| Formula | Method | Remark | Interfacial work of separation [J m⁻²] |
|---|---|---|---|
| Pm-3m HoTl(100) on P-1 HfZrO4(101) [baddeleyite (-101)] | ML-r2SCAN+rVV10 | this method failed a lab check | 2.4 |
| P-62m TaN(10-10) on P-3m1 ZrSe2(0001) | ML-r2SCAN+rVV10 | this method failed a lab check | 1.6 |
| P4/nmm NdOCl(001) on P21/c BaSe2H2(10-1), fit 2 | ML-r2SCAN+rVV10 | this method failed a lab check | 0.3 |
| ScPd3(110) grown on CsCl(100) | ML-r2SCAN+rVV10 | this method failed a lab check | 0.8 |
| P212121 BaSiO3(001) on R-3m LaSb5O12(10-14) | ML-r2SCAN+rVV10 | this method failed a lab check | 1.1 |
| As2S3(010) grown on Re(10-10) | ML-r2SCAN+rVV10 | this method failed a lab check | 2.9 |
| Pd3B(001) grown on Ge(110) | ML-r2SCAN+rVV10 | this method failed a lab check | 2.5 |
| Fm-3m NaF(100) on Fddd TiGe2(111) | ML-r2SCAN+rVV10 | this method failed a lab check | 0.3 |
| Pm-3m TiRe(100) on Fm-3m Cs2PbCl6(100) | ML-r2SCAN+rVV10 | this method failed a lab check | 1.3 |
| K2HgO2(001) grown on cubic LaAlO3(110) | ML-r2SCAN+rVV10 | this method failed a lab check | 0.4 |
| LiBr(100) grown on CuInS2(101) | ML-r2SCAN+rVV10 | this method failed a lab check | 0.3 |
| SnO2(110) grown on In2O3(100), lattice match 2 | ML-r2SCAN+rVV10 | this method failed a lab check | 1.7 |
| Bi4Ge3O12(110) grown on LaCuO2(01-12) | ML-r2SCAN+rVV10 | this method failed a lab check | 1.0 |
| Bi(0001) grown on GaAs(111)A, lattice match 3 | ML-r2SCAN+rVV10 | this method failed a lab check | 0.5 |
| AgBr(100) grown on SrS(100) | ML-r2SCAN+rVV10 | this method failed a lab check | 0.8 |
| MgGeAs2(110) grown on hexagonal CdS(11-20) | ML-r2SCAN+rVV10 | this method failed a lab check | 0.9 |